Throughout this document, values are a machine-learned model's estimates of what the named functional would produce, not calculations or measurements. Some random noise has been added.

For the Au2Ga (relaxed from COD 1510410)/Si(100) interface with the boron interstitial (remark: an idealized interface), the segregation energy per atom (most stable interface position minus a position inside the semiconductor) at the ML-predicted r2SCAN meta-GGA level of theory is about -2.9 eV.
The ML-predicted r2SCAN meta-GGA value of the segregation energy (final minus initial energy as the dopant leaves the semiconductor interior for the best interface site) for arsenic at a site normally held by Si where Ti meets Si(110) (remark: an idealized interface) is about -0.8 eV.
The ML-predicted r2SCAN meta-GGA result for the interface segregation energy (lowest-energy interface site minus semiconductor bulk site) of one chlorine atom in an interstitial position at the interface between Y2O3 and SiGe(100) (remark: an idealized interface; a learned potential made the glass) is about -5.3 eV.
Note that the ML-predicted r2SCAN meta-GGA segregation energy (energy change on moving the dopant from inside the semiconductor to its most stable interface site) for palladium at an interstitial site placed at the IrSi-on-Si(110) interface (remark: an idealized interface) is -1.1 eV.
Density functional theory with ML-predicted r2SCAN meta-GGA puts the segregation energy (best interface site versus semiconductor bulk, negative values favour pile-up) for substitutional nitrogen on the Ge site at the boundary between Ge(111) and a film of VSn2 (remark: an idealized interface) at -3.05 eV.
For YSi (CrB type) on Ge(100) with selenium on the Ge sublattice at the interface (remark: an idealized interface), ML-predicted r2SCAN meta-GGA gives the segregation energy (minimum dopant energy over interface sites minus its energy within the semiconductor) as -2.78 eV.
